Estimates, from a fitted model

For each compound: ML-estimated direct band gap [electron-volts]; ML-estimated volume per atom [Å^3]; ML-estimated band gap [eV]; ML-estimated ΔH_f [eV/atom]; ML-estimated thermal conductivity [W/m·K]
thallium(III) selenide, 1.13 28.1 1.08 -0.23 0.54
Ag3 Nb1 Se4, 2.43 27.5 2.05 -0.45 0.99
trigonal Al2 Ni1 S4 (P-3m1), 1.87 18.64 1.60 -1.13 5.0
Cs3 Ge1 O3, 3.62 24.4 3.63 -1.85 0.75
Cl5 Fe1 Pb2, 2.72 25.4 2.63 -1.18 0.62
B2 Cl3 Dy4 Nb1 O10, 4.38 14.33 3.86 -3.22 1.98
Ag2 Se8 Si2 Sr3, 2.53 25.5 2.42 -1.23 0.54
Cd0.7Zn0.3Se, 2.01 26.4 1.92 -0.76 3.32
La0.4Bi1.6S3, 1.31 25.3 0.88 -0.72 0.64
Cs2AgBiBr4.64I1.36, 2.44 37.8 2.18 -1.20 0.309
Ge3 Ir1 P3, 1.61 17.39 1.30 -0.44 10.4
Al0.9Ga0.1N, 5.81 10.56 5.67 -1.55 27.7
rhombohedral Cl1 Mn1 N1 (R-3m), 3.02 17.40 3.18 -0.71 4.65
Ba5 O6 Zn1, 3.91 18.93 3.95 -2.70 1.05
Ga3AgTe5, 1.25 30.1 1.19 -0.40 1.42
Ga0.46Al0.54As, 2.12 22.6 2.07 -0.52 17.4